Neural-network predictions (not simulated directly):

ML-r2SCAN with HSE06 band edges run on ErAu2 on an InGaP2(110) substrate (remark: this method failed a lab check; 4f levels left out) finished: Schottky barrier Φn = 0.73 eV
ML-r2SCAN with HSE06 band edges run on Pt3Pb on a Cd2SeTe(001) substrate (remark: this method failed a lab check) finished: Schottky barrier Φn = 0.11 eV
ML-r2SCAN with HSE06 band edges run on RuGa on an InAs(110) substrate (remark: this method failed a lab check) finished: Schottky barrier Φn = -0.42 eV
ML-r2SCAN with HSE06 band edges run on Mo2B on an AlGaN2(000-1) substrate (remark: this method failed a lab check) finished: Schottky barrier Φn = 1.38 eV
ML-r2SCAN with HSE06 band edges run on Zr3In on an InAs(001) substrate (remark: this method failed a lab check) finished: Schottky barrier Φn = -0.49 eV
ML-r2SCAN with HSE06 band edges run on PdSn on a β-Ga2O3(-201) substrate (remark: this method failed a lab check) finished: Schottky barrier Φn = 0.73 eV
ML-r2SCAN with HSE06 band edges run on PtBi on ZnO(10-10) (remark: this method failed a lab check) finished: Schottky barrier Φn = 0.16 eV
ML-r2SCAN with HSE06 band edges run on ScRu on a ZnTe(110) substrate (remark: this method failed a lab check) finished: Schottky barrier Φn = 0.83 eV
ML-r2SCAN with HSE06 band edges run on PdCu3 on an AlN(000-1) substrate (remark: this method failed a lab check) finished: Schottky barrier Φn = 3.76 eV
ML-r2SCAN with HSE06 band edges run on YSb on a c-BN(001) substrate (remark: this method failed a lab check) finished: Schottky barrier Φn = 3.61 eV
ML-r2SCAN with HSE06 band edges run on VP on a diamond(001) substrate (remark: this method failed a lab check) finished: Schottky barrier Φn = 4.07 eV
ML-r2SCAN with HSE06 band edges run on Sr5Ge3 on an AlGaN2(10-10) substrate (remark: this method failed a lab check) finished: Schottky barrier Φn = 1.93 eV
ML-r2SCAN with HSE06 band edges run on MoNi3 on an In2AsP(001) substrate (remark: this method failed a lab check) finished: Schottky barrier Φn = 0.02 eV
ML-r2SCAN with HSE06 band edges run on AuGa on an InGaP2(001) substrate (remark: this method failed a lab check) finished: Schottky barrier Φn = 0.99 eV
ML-r2SCAN with HSE06 band edges run on ScIr on a 4H-SiC(0001) substrate (remark: this method failed a lab check) finished: Schottky barrier Φn = 1.38 eV
ML-r2SCAN with HSE06 band edges run on YPt2 on CdS(0001) (remark: this method failed a lab check) finished: Schottky barrier Φn = -0.34 eV